Surrogate-model predictions

ML-DFT (r2SCAN) predicts that migration of the Y_Zn–V_Zn pair in zinc-blende ZnS (space group F-43m, #216) (-1 charge state) has a migration barrier of 1.59 eV. surrogate hybrid DFT (HSE06) predicts that migration of the Cd_Si–V_Si pair in diamond-cubic silicon (space group Fd-3m, #227) (-1 charge state) has a migration barrier of 1.82 eV. ML-predicted DFT (r2SCAN) gives Cr_i diffusion in ordered zinc-blende Si0.5Ge0.5 (space group F-43m, #216) (neutral) a migration barrier of 0.79 eV. surrogate DFT (r2SCAN) gives Ga_i diffusion in fluorite-type calcium fluoride (space group Fm-3m, #225) (+3 charge state) a migration barrier of 1.89 eV. surrogate hybrid DFT (HSE06) predicts that La_i diffusion in rhombohedral lithium tantalate (space group R3c, #161) (+3 charge state) has a migration barrier of 3.05 eV. estimated DFT (r2SCAN) predicts that H migration by the interstitial mechanism in InGaZnO4 (space group P2/m) (ordered crystalline, charge -1) has a migration barrier of 0.96 eV. surrogate DFT (r2SCAN) predicts that Y migration by the vacancy mechanism in CdTe (space group F-43m) (zinc-blende, on Cd's site, paired with a vacancy of Cd, charge -1) has a migration barrier of 1.29 eV. ML-estimated hybrid DFT (HSE06) predicts that interstitial vanadium diffusion in zinc-blende gallium antimonide (space group F-43m, #216) (neutral) has a migration barrier of 0.92 eV.